A fitted model's guesses (not simulated directly).

Formula, Space group, Method, ħω_p [eV]
GeW8Se7S8, P3m1, ML-r²SCAN, 0.95